Compound  Space group  Method  Electronic contribution to the dielectric constant
BaZrAs2O8  P-3m1  ML-r2SCAN  3.11